Machine-learning estimates, not calculations

[ML-r2SCAN] SiC, interstitial Cr atom carrying total charge +3, 3C: migration enthalpy = 3.18 eV
[ML-predicted r2SCAN] HfO2 [P21/c], diffusing Ru interstitials, q = +1, monoclinic: rate-limiting migration barrier = 3.16 eV